Estimates, from a fitted model

# ML-estimated direct gap [eV]; ML-estimated band gap energy [eV]; ML-estimated Debye temperature θ_D [K]
Ba0.04Sr0.96Se is 4.1 3.88 260
Ga1.3Fe0.7O3 is 3.2 2.55 580
Ge0.76Sn0.24S is 1.4 1.43 250
Ni0.7Cr0.3WO4 is 2.7 2.67 450
CuMgS3Y is 2.6 2.55 340
H3N1.27O0.02 is 6.2 6.34 350
ordered AlTlTe1.5Se0.5 is 1.2 1.34 160
AlCl5I2N2Se is 3.0 2.51 140
B3Ge3Ir is 1.3 1.16 450
AgIn0.97Sn0.03O2 is 3.0 2.85 290
BrCeO is 2.7 3.09 250
Be3Se4Sr is 3.5 3.40 330
CeO8S2 is 3.5 3.44 310
sodium orthotantalate is 5.3 4.69 420
Cl6Cs2Hf0.01Zr0.99 (Fm-3m) is 5.0 4.82 150
In0.85Bi0.15S is 1.7 1.16 210